Estimates, from a fitted model

Columns: ML-estimated bandgap [eV]; ML-estimated CTE [10⁻⁶/K]; ML-estimated energy of formation [eV/atom]
N$_{2.55}$As$_{0.45}$SeS$_4$Cl$_5$ is 2.66 32 -0.04
Ca$_{0.15}$Eu$_{0.85}$Mg$_2$Sb$_2$ is 0.81 13 -0.88
KSb(SeO$_4$)$_2$ is 4.02 24 -1.26
Be$_{0.4}$Zn$_{0.6}$O is 4.63 6.4 -2.31
Rb$_{0.98}$Cs$_{0.02}$YTe$_2$O$_6$ is 3.63 18 -2.05
Cd0.8Hg3.2P2I3 is 1.84 23 -0.28
VY$_{0.05}$Cr$_{0.95}$O$_2$ is 0.89 9 -2.15
Gd$_7$Sn$_6$Bi$_2$BrO$_{25}$ is 3.97 8 -2.68
scheelite-type F$_4$GdLi is 9.39 13 -4.02
Bi$_2$CrO$_6$Ru is 0.89 9 -1.49
Ge(SO3)2 is 5.79 18 -1.43
Tb6WO12 is 3.42 9 -3.58
I₆K₂Pd (P4/mnc) is 1.15 42 -0.83
CuGa$_{0.19}$Cr$_{0.81}$O$_2$ is 3.00 6.6 -1.70
Gd4CrMo4BrO15 is 1.07 8 -2.80
TaTl$_2$Sb$_2$S$_6$ is 1.36 16 -0.56
Rb$_{0.9}$K$_{0.1}$GdS$_2$ is 3.79 16 -2.12
RbB$_5$PbO$_9$ is 3.13 17 -2.44
Ag$_2$Sn(AsSe$_3$)$_2$ is 1.27 17 -0.22
RbAl$_{0.23}$Ga$_{0.77}$O$_2$ is 4.86 15 -2.31
K$_3$Ga$_3$Sn$_7$S$_{20}$ is 2.61 14 -0.81
Rb$_2$LiLa$_{0.8}$Sr$_{0.2}$B$_2$O$_6$ is 5.61 17 -2.76
Ca$_{0.07}$K$_{0.5}$Pb$_{1.68}$Se$_4$Si is 1.65 19 -0.65
Al$_{0.15}$Ga$_{0.85}$Sb is 0.89 6.3 -0.23
BSb$_{0.8}$P$_{0.2}$ is 1.58 4.6 0.04
NdFeSe$_3$ is 0.59 14 -1.29
Sc$_3$Cr$_{0.98}$Co$_{0.02}$O$_6$ is 3.43 8 -3.54
InAg$_{0.3}$Cs$_{0.7}$W$_2$O$_8$ is 3.72 10 -2.10
Cd$_4$Sb$_2$F$_3$ is 1.11 20 -1.20
K0.6Na0.4HoSe2 (R-3m) is 3.03 17 -1.95
Ho$_2$CdY$_4$O$_{10}$ (No. 14) is 4.67 9 -3.60
Ba$_2$Si$_{0.99}$Sn$_{0.01}$S$_4$ is 3.78 17 -1.91